## InEr3S6 (No. 58)
ML-r2SCAN results
electronic permittivity by r2SCAN: 7.40

## a-(SiO2)0.512(Nb2O5)0.163(HfO2)0.326
ML-r2SCAN results
remark: a learned potential made the glass
static dielectric constant: 9.8

## crystalline HfLu electrode on HfSiO4
ML-r2SCAN results
remark: a learned potential made the glass; this method failed a lab check
effective work function: 3.70 eV

## W3Cu electrode on SiO2
ML-r2SCAN results
remark: a learned potential made the glass; this method failed a lab check
effective work function: 4.10 eV

## CaTlRbSi4O10 (No. 2)
ML-HSE06 results
estimated band gap: 5.36 eV

## Ag3Hf electrode on ZrO2
ML-r2SCAN results
remark: a learned potential made the glass; this method failed a lab check
effective work function: 3.82 eV

## KHC4N4Cl2 (No. 1)
ML-r2SCAN results
remark: without LO-TO splitting
highest zone-center phonon: 2659 cm⁻¹

## Y3Co9Si2Sn4 (Cm)
ML-r2SCAN results
formation energy: -0.31 eV per atom

## a-Si0.69Y0.31O1.581N0.176
ML-r²SCAN+rVV10 results
remark: a learned potential made the glass
Young's modulus: 93 GPa

## Br impurity in Ag at T = 800 K
ML-r2SCAN results
free energy of segregation to grain boundaries: -0.50 eV

## Au5In2F21(010) surface (No. 13), from the bulk band edges
ML-HSE06 results
ionization energy: 10.95 eV

## SnSr4Te2S3 (No. 44), neutral Va_Te, Te-rich
ML-r2SCAN results
formation energy: 3.02 eV